hexagonal CaRe8Fe47 in P-6m2 / ML-r2SCAN / G 78 GPa
tetragonal Ag3SiSe4 in I-42m / ML-r2SCAN+rVV10 / G 9.5 GPa
hexagonal Hf6MoAl2 in P-62m / ML-r2SCAN / G 61 GPa
rhombohedral YCl3 in R-3 / ML-r2SCAN+rVV10 / G 6.6 GPa